Ag3As2(0001) slab (P-3m1) / ML-r2SCAN+rVV10 / surface energy: 0.6 J/m2
amorphous Al17.8Zr10.6Bi9.5O62.1 / ML-r2SCAN+rVV10 (remark: a learned potential made the glass) / Young's modulus: 104 GPa
amorphous Si–Y–O–N (27.4 at.% Si, 11.7 at.% Y, 37.7 at.% O and 23.1 at.% N) / ML-DFT (r2SCAN) (remark: a learned potential made the glass) / formation energy: -2.4 eV/atom
Ti3Nb3Si4(001) slab (Amm2) / ML-DFT (r2SCAN) / work function: 3.8 eV
Pa3Ta3In2N12 (Cmc2_1) / ML-DFT (r2SCAN) (remark: without LO-TO splitting) / highest zone-center phonon frequency: 819 cm-1
InAs/In0.3125Al0.375Ga0.3125Sb, strained to GaSb (001) / ML-HSE06 with spin–orbit coupling (remark: this method failed a lab check) / hole barrier from the first layer into the second: -0.6 eV
Zr2BeB3 (P6/mmm) / ML-DFT (r2SCAN) / estimated band gap: 0.0 eV
Al4BC (P3m1) / ML-DFT (r2SCAN) / formation energy: 0.0 eV/atom